Neural-network predictions.

At the ML-r2SCAN level, La2Ti3O9 [P21/m] shows a r2SCAN gap without the coupling of 2.97 eV.
At the ML-r2SCAN level, monoclinic Cs2As2OF10 [P21/m, No. 11] shows a r2SCAN gap without the coupling of 5.38 eV.
At the ML-r2SCAN level, monoclinic GeCa2I2Br2 [C2/m, No. 12] shows a r2SCAN gap without the coupling of 2.38 eV.
According to ML-r2SCAN, monoclinic InBrCl2 [C2/m, No. 12] has a r2SCAN gap without the coupling of 3.57 eV.
At the ML-r2SCAN level, orthorhombic Na2ThF6 (sodium thorium fluoride) [Immm, No. 71] shows a r2SCAN gap without the coupling of 7.38 eV.
At the ML-r2SCAN level, tetragonal TlHgPS4 [P-4m2, No. 115] shows a r2SCAN gap without the coupling of 2.02 eV.
According to ML-r2SCAN, triclinic Si8H16Cl3As4S2Sb [P-1, No. 2] has a r2SCAN gap without the coupling of 2.81 eV.
At the ML-r2SCAN level, monoclinic CsNaBeF4 (cesium sodium beryllium fluoride) [P21/m, No. 11] shows a r2SCAN gap without the coupling of 7.76 eV.
According to ML-r2SCAN, orthorhombic CH5FO4SbSc [P212121, No. 19] has a r2SCAN gap without the coupling of 4.51 eV.
At the ML-r2SCAN level, hexagonal ordered Sr0.5Ca0.5H2 [P63/mmc, No. 194] shows a r2SCAN gap without the coupling of 1.93 eV.
At the ML-r2SCAN level, rhombohedral C18H24MnN14O6 [R-3, No. 148] shows a r2SCAN gap without the coupling of 2.24 eV.
At the ML-r2SCAN level, monoclinic KAgWSe4 (potassium silver tungsten selenide) [P21/m, No. 11] shows a r2SCAN gap without the coupling of 1.36 eV.
At the ML-r2SCAN level, Cd(BF4)I [C2/m] shows a r2SCAN gap without the coupling of 3.37 eV.
At the ML-r2SCAN level, tetragonal K3Tl4MoO3F9 [I4/m, No. 87] shows a r2SCAN gap without the coupling of 2.20 eV.
According to ML-r2SCAN, tetragonal Cs3Rb3Ca4Br6Cl8 [I4mm, No. 107] has a r2SCAN gap without the coupling of 5.40 eV.
At the ML-r2SCAN level, monoclinic indium metaphosphate [Cc, No. 9] shows a r2SCAN gap without the coupling of 5.47 eV.